Machine-learning estimates, not calculations

Within surrogate r2SCAN+rVV10, R-3m Ba3P2O8(0001) on C2/m NiPS3(001) is found to have a work of separation of 0.4 J m-2.
Within surrogate r2SCAN+rVV10, Al(111) on NbB(010) (CrB structure) (remark: this method has passed no lab check, and failed one on pairs that react) is found to have a work of separation of 3.5 J m-2.
MgCu2(111) on CaMg2Bi2(10-11) was studied in surrogate r2SCAN+rVV10 (remark: this method failed a lab check: work of separation), where its work of separation equals 1.4 J m-2.
Within surrogate r2SCAN+rVV10, Sc(0001) on top of SnO2(101) (remark: this method failed a lab check: a work of adhesion's change between two substrates) is found to have a work of separation of 6.8 J m-2.
Within surrogate r2SCAN+rVV10, RuAl(100) on PdAs2(110) is found to have a work of separation of 4.2 J m-2.
Ag(111) on top of NaCl(001) was studied in surrogate r2SCAN+rVV10 (remark: this method failed a lab check: a work of adhesion's change between two substrates), where its work of separation equals 0.4 J m-2.
Within surrogate r2SCAN+rVV10, Mg2SiO4(010) on SrCaSn(100) is found to have a work of separation of 1.6 J m-2.
TiSb2(110) on MoB2(10-11) was studied in surrogate r2SCAN+rVV10, where its work of separation equals 3 J m-2.
Within surrogate r2SCAN+rVV10, Ga(010) on top of Li2O(110) (remark: this method failed a lab check: a work of adhesion's change between two substrates) is found to have a work of separation of 0.9 J m-2.
Cmcm CrB(111) on I4/mcm W5Si3(110) was studied in surrogate r2SCAN+rVV10, where its work of separation equals 4.9 J m-2.
Within surrogate r2SCAN+rVV10, BaSrTi2O6(110) [perovskite (100)] on CsPbCl3(100) is found to have a work of separation of 1.2 J m-2.
P63/mmc Cr2AlC(0001) on Fd-3m HfW2(100) was studied in surrogate r2SCAN+rVV10, where its work of separation equals 5.1 J m-2.